amorphous As45Sb12Te43
functional: ML-r2SCAN+D3
remark: a learned potential made the glass
estimated gap without tail states: 1.01 eV

Ac2O3(0001)/TlErS2(0001) heterostructure
functional: ML-r2SCAN+rVV10 with HSE06 band edges
remark: 4f levels left out
valence band lineup (Ac2O3 measured from TlErS2): -1.83 eV

Zn0.4375Cd0.5625Se/In0.25Al0.75As0.5625Sb0.4375 on Zn0.4375Cd0.5625Se(001)
functional: ML-HSE06 with spin–orbit coupling
remark: this method failed a lab check
conduction band lineup (In0.25Al0.75As0.5625Sb0.4375 measured from Zn0.4375Cd0.5625Se): 0.90 eV

HfCo4NiPt4 (C2)
functional: ML-r²SCAN
ω_p: 3.64 eV

Cs3Ca2MoO6 (C2/m)
functional: ML-r2SCAN+U
electron band mass: 2.07 m_e

a-Si0.77P0.23O1.19N0.61
functional: ML-r2SCAN with HSE06's shift
remark: a learned potential made the glass; this method failed a lab check
estimated Tauc gap energy E_T: 5.53 eV

ThRuC2 (P4_1), (113) facet
functional: ML-r²SCAN
specific surface energy: 1.59 J/m²

Pb3Ti on amorphous Al2O3
functional: ML-r²SCAN
remark: a learned potential made the glass; this method failed a lab check
eWF: 4.03 eV

LiCuCdGeS4 (I-4), (101) surface
functional: ML-r²SCAN
specific surface energy: 0.52 J/m²

amorphous Sr60Ga40 oxide
functional: ML-HSE
remark: a learned potential made the glass
estimated band gap E_g including band-tail states: 4.21 eV

Sn2P3O10Cl (Pc)
functional: ML-r²SCAN
shear elastic modulus: 18.7 GPa

NaAgAl3 (I4mm), neutral Al vacancy, Al-rich regime
functional: ML-r²SCAN
formation energy: 0.97 eV

a-SiO2-K2O-La2O3 (molar ratio 70.1:26.6:3.2)
functional: ML-r²SCAN
remark: a learned potential made the glass
static k value: 6.86

I4/mmm Sr3Ti2O7(001) on Fd-3m Lu2Ti2O7(110)
functional: ML-r2SCAN+rVV10
remark: this method failed a lab check
work of interfacial separation: 1.20 J/m²

C14H9IN4O (C2/m)
functional: ML-r2SCAN+rVV10
effective mass of holes: 5.1 m_e

LaCdCeN3 (Cc)
functional: ML-r²SCAN
heat of formation: -1.10 eV atom⁻¹